{"formula": "SrHfS3 (strontium hafnium sulfide)", "sg": "Fmm2, no. 42", "case": "(010) surface, from the bulk band edges", "xc": "ML-r²SCAN", "ionisation energy [eV]": 5.73}
{"formula": "VAsO4(100)", "sg": "Pnma, no. 62", "case": "from the bulk band edges", "xc": "ML-r2SCAN+U", "ionisation energy [eV]": 7.79}
{"formula": "Ba2Li2ZnBBr6F5", "sg": "Cmce", "case": "(100) surface, from the bulk band edges", "xc": "ML-HSE06", "ionisation energy [eV]": 7.35}
{"formula": "NiSeO4", "sg": "P21/m", "case": "(102) surface, from the bulk band edges", "xc": "ML-HSE06", "ionisation energy [eV]": 9.41}
{"formula": "Ag2CaO2", "sg": "Immm", "case": "(013) surface, from the bulk band edges", "xc": "ML-HSE06", "ionisation energy [eV]": 5.10}
{"formula": "GaScN2(110)", "sg": "Pna2_1, no. 33", "case": "from the bulk band edges", "xc": "ML-r²SCAN", "ionisation energy [eV]": 4.74}
{"formula": "B1 magnesium oxide(110)", "case": "from the bulk band edges", "xc": "ML-r2SCAN+U", "ionisation energy [eV]": 5.65}
{"formula": "InNaRb2P2(021)", "sg": "Ibam, no. 72", "case": "from the bulk band edges", "xc": "ML-HSE06", "ionisation energy [eV]": 3.40}
{"formula": "GaSi3N5(10-10)", "sg": "P6_3/m, no. 176", "case": "from the bulk band edges", "xc": "ML-HSE06", "ionisation energy [eV]": 6.71}
{"formula": "HgTi6Y2Na8Ba2Se18(0001)", "sg": "R-3m, no. 166", "case": "from the bulk band edges", "xc": "ML-r²SCAN", "ionisation energy [eV]": 3.19}
{"formula": "W5Ba4Cs6O40(110)", "sg": "Pmmm, no. 47", "case": "from the bulk band edges", "xc": "ML-HSE06", "ionisation energy [eV]": 5.81}
{"formula": "Mn2ZnCl6(110)", "sg": "P4_2/mnm, no. 136", "case": "from the bulk band edges", "xc": "ML-r2SCAN+U", "ionisation energy [eV]": 7.55}